Neural-network predictions for possibly hypothetical materials (not simulated directly)

compound, space group, theory, lowest plasmon [eV]
monoclinic RhPtSn6Co2, C2/m, ML-r²SCAN, 15.1